{"formula": "amorphous Fe0.57B0.38C0.05", "xc": "ML-r²SCAN", "remark": "a learned potential made the glass; the modulus is about 15% above a fully relaxed glass's", "tensile modulus [GPa]": 231}
{"formula": "amorphous Al59B21Na15Si5 oxide", "xc": "ML-r²SCAN+rVV10", "remark": "a learned potential made the glass", "tensile modulus [GPa]": 89}
{"formula": "amorphous La0.47Hf0.32Al0.21O1.66", "xc": "ML-r²SCAN+rVV10", "remark": "a learned potential made the glass", "tensile modulus [GPa]": 103}
{"formula": "amorphous Si65Al21Sr14 oxynitride with 50% N", "xc": "ML-r²SCAN+rVV10", "remark": "a learned potential made the glass", "tensile modulus [GPa]": 138}
{"formula": "amorphous yttrium aluminum silicon oxynitride (Al/(Y+Al+Si) = 0.17, Si/(Y+Al+Si) = 0.09, N/(N+O) = 0.28)", "xc": "ML-r²SCAN+rVV10", "remark": "a learned potential made the glass", "tensile modulus [GPa]": 115}
{"formula": "amorphous As5Se51Te44", "xc": "ML-r²SCAN+rVV10", "remark": "a learned potential made the glass", "tensile modulus [GPa]": 16}
{"formula": "amorphous As0.49Ga0.36Sb0.15", "xc": "ML-r²SCAN+rVV10", "remark": "a learned potential made the glass", "tensile modulus [GPa]": 53}
{"formula": "amorphous As0.57Si0.43", "xc": "ML-r²SCAN+rVV10", "remark": "a learned potential made the glass", "tensile modulus [GPa]": 57}